Learned estimates of DFT results for known or invented materials (not calculations):

Crystal  Symmetry  System  Functional  Remark  Result
Ga12Cu5Si8Pt10  P2/c, #13  -  ML-r²SCAN  -  ωp 4.02 eV
Au4Zn5  Pca21, #29  -  ML-r²SCAN  -  elastic shear modulus 26.8 GPa
MnS6F2  C2/m, #12  -  ML-r²SCAN+rVV10 and HSE06  -  low-frequency dielectric constant 6.9
Zn3Sb2P2O6F6  Fmm2, #42  -  ML-HSE06  -  estimated band gap 5.01 eV
Ba3Re on amorphous ZrO2  -  -  ML-r²SCAN  a learned potential made the glass  rigid work of separation 2.85 J m⁻²
FrSrF3  Pm-3m, #221  (110) facet, from the bulk band edges  ML-HSE06  -  IP 8.91 eV
Y2LuIn5O12  P-3, #147  -  ML-r²SCANh  without LO-TO splitting  maximum zone-center phonon frequency (no LO-TO splitting) 643 cm⁻¹
Ca3MgSc2As2Se7  P-1, #2  -  ML-r²SCAN+rVV10  -  elastic shear modulus 32.4 GPa
β-Al0.5In0.25Ga1.25O3/β-(AlxGa1−x)2O3 (x = 0.75) heterostructure on a (010) β-In0.25Ga1.75O3 substrate  -  -  an ML model of a dielectric-dependent hybrid with spin–orbit coupling  this method failed a lab check  barrier height for holes going from β-Al0.5In0.25Ga1.25O3 to β-Al1.5Ga0.5O3 0.23 eV
CaAg4Au4  I4/mmm, #139  -  ML-r²SCAN  -  estimated band gap 0.00 eV
Ti6In3RuO6  P63/mmc  -  ML-r²SCAN  -  incompressibility 157 GPa
cryolite-type Na3ScCl6  -  -  ML-HSE06  -  high-frequency dielectric constant 2.74
LiGe3Te4  P4/mmm, #123  -  ML-r²SCAN+rVV10  -  estimated band gap 0.00 eV
S19Ge12Se69 glass  -  -  ML-r²SCAN+D3  a learned potential made the glass  energy of formation per atom -0.02 eV/atom
InAs1−xPx (x = 0.75)/InAs1−xPx (x = 0.125) heterostructure on a (001) GaP0.625Sb0.375 substrate  -  -  ML-HSE06 with spin–orbit coupling  this method failed a lab check  barrier height for holes going from InAs0.25P0.75 to InAs0.875P0.125 -0.38 eV
NaSbO3/BiInO3 heterostructure on a (001) SrTiO3 substrate  -  -  an ML model of a dielectric-dependent hybrid with spin–orbit coupling  this method failed a lab check  barrier height for holes going from NaSbO3 to BiInO3 -1.65 eV
trigonal Ag2BaS2(10-11) on a trigonal MgBr2(0001) substrate  -  -  ML-r²SCAN+rVV10 with HSE06 band edges  -  barrier height for holes going from Ag2BaS2 to MgBr2 3.40 eV
Ca2SnO4  Cccm  -  ML-r²SCAN  without LO-TO splitting  maximum zone-center phonon frequency (no LO-TO splitting) 683 cm⁻¹
Sb48Se35S17 glass  -  -  ML-r²SCAN with HSE06's shift  a learned potential made the glass; this method failed a lab check  estimated optical band gap (Tauc) 1.06 eV
45.7Nb2O5-44.8Bi2O3-9.5ZrO2 glass (mol%)  -  -  ML-r²SCAN+rVV10  a learned potential made the glass  density 6.51 g/cm³
Tl4Sb3Se  I-42m, #121  neutral Tl vacancy (V_Tl), under thallium-rich conditions  ML-r²SCAN+rVV10  -  formation enthalpy 0.62 eV
zircon-type GdVO4(110) on a cubic Si(111) substrate  -  -  ML-r²SCAN+rVV10 with HSE06 band edges  4f levels left out  barrier height for holes going from GdVO4 to Si -3.55 eV
SrHfxTi1−xO3 (x = 0.75)/SrxCa1−xZrO3 (x = 0.5) heterostructure on a (001) SrZrO3 substrate  -  -  an ML model of a dielectric-dependent hybrid with spin–orbit coupling  this method failed a lab check  barrier height for electrons going from SrHf0.75Ti0.25O3 to Sr0.5Ca0.5ZrO3 0.91 eV
monoclinic Al2O3(100) on an orthorhombic Ag2GeS3(010) substrate  -  -  ML-r²SCAN+rVV10 with HSE06 band edges  -  barrier height for holes going from Al2O3 to Ag2GeS3 -2.03 eV
Pnma NaMgF3(010) on P-4m2 AlInAs2(100) [zincblende (110)], fit 3  -  -  ML-r²SCAN+rVV10 with HSE06 band edges  -  barrier height for holes going from NaMgF3 to AlInAs2 -5.84 eV
K4HBr2Cl  P2/m, #10  -  ML-r²SCAN+rVV10  -  hole effective mass 9.9 m₀
Ag8As  I4/mmm, #139  -  ML-HSE06 with spin-orbit coupling  -  estimated band gap 0.00 eV
La2HfO5  I4/m, #87  (321) facet, from the bulk band edges  ML-r²SCAN  -  IP 5.99 eV
La3BiO6  R-3  -  ML-r²SCAN  -  elastic shear modulus 38.9 GPa
CaYAgTe3  Cmcm, #63  -  ML-HSE06 with spin-orbit coupling where it matters, averaged at 300 K  -  average hole effective mass (HSE06) 0.42 m₀
Lu2TiGa  Fm-3m, #225  (331) facet  ML-r²SCAN  -  workfunction 3.43 eV
CrPd6Cu2  C2/m, #12  -  ML-r²SCAN  -  elastic shear modulus 55 GPa